compound	space group	case	method	result
CaSc₇Ta₇SeO₃₂	C2/c	T/K = 300	ML-r2SCAN+U	phonon thermal conductivity of the isotopically pure crystal 3.4 W m-1 K-1
Po₃Ge₂Te₃Se₉	P2₁/m	-	ML-r2SCAN+rVV10	effective mass of holes 0.64 mₑ